Surrogate-model predictions

A N_S-Cuᵢ pair in 2H-MoS₂ was studied in ML-HSE06, where its Eb (> 0 is attractive) for neutral defects equals 2.08 eV. Within ML-estimated r2SCAN, diffusion of C-site As via C vacancies in 4H-SiC (1+ charge state) is found to have a migration barrier of 5.12 eV.